A fitted model's guesses for real and hypothetical materials

With ML-r2SCAN, we obtain for Sc4Ir2S (space group C2/m) an interband ε2 (1.25 eV) of 20.4. Calculations on MgZrAg8Sb2 (space group C2/m) with ML-r2SCAN yield an interband ε2 (1.25 eV) of 35.0. With ML-r2SCAN, we obtain for YAg5Al2 (space group Immm) an interband ε2 (1.25 eV) of 25.5. Calculations on Zr4VNi4Ge4 (space group P2_12_12) with ML-r2SCAN yield an interband ε2 (1.25 eV) of 27.8. Calculations on V2RuSi (space group Ama2) with ML-r2SCAN yield an interband ε2 (1.25 eV) of 40.9. Calculations on CoFe4Cu (space group F-43m) with ML-r2SCAN yield an interband ε2 (1.25 eV) of 25.4. With ML-r2SCAN, we obtain for TaPt3Al2 (space group P-6m2) an interband ε2 (1.25 eV) of 24.3. Calculations on BaIrRhGe2 (space group I-4m2) with ML-r2SCAN yield an interband ε2 (1.25 eV) of 21.0.